MoRuAl₄ in F222 / ML-r²SCAN / formation enthalpy: -0.5 eV per atom
V₃MoPo₄ in Fmm2 / ML-r²SCAN / ρ(300 K): 185 uOhm cm
amorphous Si₂₄Ta₉.₃O₅₇.₃N₉.₃ / ML-HSE06 (remark: a learned potential made the glass) / estimated band gap including tail states: 3.8 eV
MgS(100) with a Mo₂GaC(101̄0) overlayer / ML-r2SCAN+rVV10 (remark: this method failed a lab check) / ideal work of separation: 0.6 J m⁻²